{"formula": "CuYTeS", "sg": "No. 14", "case": "H_i, in the growth that favours it most", "xc": "ML-r²SCAN with HSE06 band edges", "remark": "further charges may be stable", "ΔE_f(q = -1) with the Fermi energy at the VBM [eV]": 2.32}
{"formula": "Pt2La2LiKO8", "sg": "No. 189", "xc": "ML-r²SCAN", "energy of cohesion [eV atom⁻¹]": 5.20}